Rh2Sn on InGaAs2(001) was studied in ML-r2SCAN with HSE06 band edges (remark: this method failed a lab check), where its p-type SBH equals 0.5 eV.

Within ML-r2SCAN and r2SCAN+rVV10, BaB2S4 (P21/c) is found to have a refractive index n of 2.2.

Within ML-r2SCAN meta-GGA, Sc2AlZn (No. 123) is found to have an absorptive part of the interband relative permittivity at 0.75 eV of 9.

Ra2ZrF8 (C2/m) was studied in ML-r2SCAN shifted to the HSE06 gap, where its α at 589 nm (direct transitions only) equals 0 per μm.

Within ML-r2SCAN meta-GGA, Sr4Ag (No. 122) is found to have a bare Drude plasma energy of 2.3 eV.

Within ML-r2SCAN meta-GGA, Ca3InGa2 (No. 123) is found to have a density of states at the Fermi energy of 0.43 per eV per atom.

Zn7Ni2Ir (C2/m) was studied in ML-r2SCAN meta-GGA, where its magnetic polarization J equals 0.03 T.

Y2SiAs (R-3m) was studied in ML-r2SCAN+rVV10, where its minimum plasma frequency equals 3.0 eV.